Predictions of a model fitted to DFT for real and hypothetical materials

| compound | space group | functional | result |
|---|---|---|---|
| monoclinic Cr3 O14 P4 Sr1 | P2₁/c, monoclinic | ML-r2SCAN+U | maximum atomic magnetic moment μ_max 3.22 μB |
| monoclinic Fe1 Ni5 Si2 V2 W1 | Pm, monoclinic | ML-DFT (r2SCAN) | CIE 1976 lightness 79.5 |
| Nb₂B₃(111) (Cmcm) deposited on NdZn(100) (Pm3̄m), fit 2 | - | ML-r2SCAN+rVV10 | V_CPD 0.65 eV |
| monoclinic Cu1 N2 O6 | C2/c, monoclinic | ML-r2SCAN+rVV10 | net magnetic moment μ 0.001 μB/atom |